Estimated by a model fitted to DFT

* hexagonal Mg(0001)/orthorhombic CaTiO<sub>3</sub>(100) interface: ML-r²SCAN+rVV10 (remark: this method failed a lab check: work of separation) interface separation energy 1.02 J m-2
* cubic NbRh<sub>3</sub>(110)/hexagonal Ti<sub>2</sub>AlC(0001) interface: ML-r²SCAN+rVV10 interface separation energy 5.42 J m-2
* I4/mcm CuAl2(110) on P63mc CdSe(0001)A: ML-r²SCAN+rVV10 (remark: this method failed a lab check: work of separation) interface separation energy 1.25 J m-2
* orthorhombic Ir<sub>3</sub>Si<sub>4</sub>(100)/cubic MgAl<sub>2</sub>O<sub>4</sub>(100) interface: ML-r²SCAN+rVV10 (remark: this method failed a lab check: work of separation) interface separation energy 2.49 J m-2
* orthorhombic CrB<sub>4</sub>(101)/tetragonal AlGaAs<sub>2</sub>(112) [zincblende (110)] interface: ML-r²SCAN+rVV10 (remark: this method failed a lab check: work of separation) interface separation energy 1.68 J m-2
* cubic SrTl(110)/cubic Ta(110) interface: ML-r²SCAN+rVV10 interface separation energy 2.19 J m-2
* cubic V(100)/cubic Li<sub>2</sub>AgSb(100) interface: ML-r²SCAN+rVV10 (remark: this method failed a lab check: work of separation) interface separation energy 1.98 J m-2
* rhombohedral Y<sub>6</sub>WO<sub>12</sub>(01-12)/tetragonal MnF<sub>2</sub>(100) interface: ML-r²SCAN+rVV10 interface separation energy 1.13 J m-2
* Pm-3m CoGa(110) on Pm-3m Ca3BiN(110): ML-r²SCAN+rVV10 (remark: this method failed a lab check: work of separation) interface separation energy 1.17 J m-2
* orthorhombic CsS(011)/rhombohedral BaTiO<sub>3</sub>(11-20) interface: ML-r²SCAN+rVV10 interface separation energy 0.46 J m-2
* rhombohedral Y<sub>2</sub>C(10-14)/cubic TiRu(110) interface: ML-r²SCAN+rVV10 interface separation energy 2.69 J m-2
* orthorhombic BiInO<sub>3</sub>(010)/orthorhombic BaZnF<sub>4</sub>(010) interface: ML-r²SCAN+rVV10 interface separation energy 0.8 J m-2
* trigonal Ti<sub>3</sub>O(0001)/orthorhombic Cu<sub>3</sub>Ge(100) interface: ML-r²SCAN+rVV10 interface separation energy 3.86 J m-2
* cubic HoTe(100)/orthorhombic Cu<sub>3</sub>Sn(001) interface: ML-r²SCAN+rVV10 interface separation energy 1.3 J m-2
* Fm-3m SrF2(110) on P63mc InN(11-20): ML-r²SCAN+rVV10 interface separation energy 0.66 J m-2
* orthorhombic PdSi(011)/monoclinic LaNbO<sub>4</sub>(010) interface: ML-r²SCAN+rVV10 (remark: this method failed a lab check: work of separation) interface separation energy 0.96 J m-2
* cubic Pd(100)/cubic GaAs(111)A interface: ML-r²SCAN+rVV10 (remark: this method failed a lab check: work of separation) interface separation energy 2.52 J m-2
* rhombohedral CuRhO<sub>2</sub>(10-14)/cubic Ca<sub>3</sub>SnO(110) interface: ML-r²SCAN+rVV10 interface separation energy 3.01 J m-2
* hexagonal La<sub>10</sub>Si<sub>8</sub>O<sub>3</sub>(10-10)/cubic MgPd(110) interface: ML-r²SCAN+rVV10 interface separation energy 1.97 J m-2
* tetragonal Pa(101)/rhombohedral As(0001) interface: ML-r²SCAN+rVV10 interface separation energy 2.63 J m-2
* Pnma Ru2Si(001) on P-6m2 WC(11-20): ML-r²SCAN+rVV10 interface separation energy 4.72 J m-2
* hexagonal GaN(0001)A/GaSe(0001) (P-6m2) interface: ML-r²SCAN+rVV10 interface separation energy 0.55 J m-2
* Pm-3m CoGa(110) on Fm-3m Co2FeAl(111): ML-r²SCAN+rVV10 interface separation energy 3.35 J m-2
* Ta(110) on top of ZrC(110): ML-r²SCAN+rVV10 (remark: this method has passed no lab check, and failed one on pairs that react) work of interfacial separation per unit area 4.87 J m-2
* orthorhombic Cu<sub>2</sub>SnTe<sub>3</sub>(010)/cubic GaN(100) interface: ML-r²SCAN+rVV10 (remark: this method failed a lab check: work of separation) interface separation energy 2.03 J m-2
* trigonal Ag<sub>2</sub>F(01-11)/cubic NbN(100) interface: ML-r²SCAN+rVV10 interface separation energy 2.1 J m-2
* Fe(110) on ReO3(110) (rhenium trioxide structure): ML-r²SCAN+rVV10 (remark: this method has passed no lab check, and failed one on pairs that react) work of interfacial separation per unit area 1.5 J m-2
* orthorhombic YBO<sub>3</sub>(100)/tetragonal MnO<sub>2</sub>(110) interface: ML-r²SCAN+rVV10 interface separation energy 1.31 J m-2
* monoclinic MoO<sub>2</sub>(10-1)/cubic Rb<sub>2</sub>Se(111) interface: ML-r²SCAN+rVV10 (remark: this method failed a lab check: work of separation) interface separation energy 0.5 J m-2
* trigonal Ti<sub>6</sub>O(10-10)/tetragonal BaS<sub>3</sub>(001) interface: ML-r²SCAN+rVV10 (remark: this method failed a lab check: work of separation) interface separation energy 4.37 J m-2
* cubic Cu(100)/orthorhombic RuGa<sub>2</sub>(111) interface: ML-r²SCAN+rVV10 (remark: this method failed a lab check: work of separation) interface separation energy 2.86 J m-2
* Fd-3m YNi2(110) on P4/mmm Sr2Nb5O9(001): ML-r²SCAN+rVV10 interface separation energy 2.57 J m-2